Output of a DFT surrogate for materials that may not exist (not first-principles results)

SnAl2BeN4 [Pmn21, #31] | ML-HSE06 | predicted band-gap energy: 3.88 eV
V3P4O14 [P21/c, #14] | ML-HSE06 | predicted band-gap energy: 0.37 eV
ordered CaZr0.75Ti0.25O3 [P4/mmm, #123] | ML-G0W0 with spin-orbit coupling | predicted band-gap energy: 4.55 eV
Sn7O8P4 [P1, #1] | ML-GW (G0W0@r²SCAN) | predicted band-gap energy: 2.29 eV